Compound & Symmetry & Case & Method & Remark & (0/+) thermodynamic transition level above the valence band edge [eV] \\
\hline
magnesium cobaltite & Pnma, orthorhombic & vanadium dopant on a Mg site & ML-HSE06 hybrid DFT & further charges may be stable & 1.91 \\